These calculated values have been blurred a little, so none is exact

Within approximate HSE06, substitutional Y on the Hf sublattice beside C on the O site in ferroelectric orthorhombic HfO2 is found to have a transition level above valence band (+1/0) of 3.53 eV.